# Values estimated by a neural network for known or invented materials (not first-principles results)

We ran ML-r²SCAN with hybrid band edges on the a-Sm0.9Pr0.1O1.5/4H-SiC interface (remark: a learned potential made the glass; this method failed a lab check; 4f levels left out) and found that its conduction-edge offset (Sm0.9Pr0.1O1.5 relative to 4H-SiC) is -0.37 eV.
When the a-Al0.7Zr0.3O1.65/MoS2 monolayer interface is calculated with ML-r²SCAN with hybrid band edges (remark: a learned potential made the glass; this method failed a lab check), the conduction-edge offset (Al0.7Zr0.3O1.65 relative to MoS2) is 2.22 eV.
We ran ML-r²SCAN with hybrid band edges on the a-Si0.9Er0.1O1.95/GaN interface (remark: a learned potential made the glass; this method failed a lab check; 4f levels left out) and found that its conduction-edge offset (Si0.9Er0.1O1.95 relative to GaN) is 3.79 eV.
When amorphous Hf0.7Sc0.3O1.85 on In2AsP is calculated with ML-r²SCAN with hybrid band edges (remark: a learned potential made the glass; this method failed a lab check), the conduction-edge offset (Hf0.7Sc0.3O1.85 relative to In2AsP) is 3.03 eV.